A fitted model's guesses

ML-r2SCAN with HSE06 band edges gives PdSn3 on a β-Ga2O3(-201) substrate (remark: this method failed a lab check) a barrier height Φ_Bn of 0.65 eV.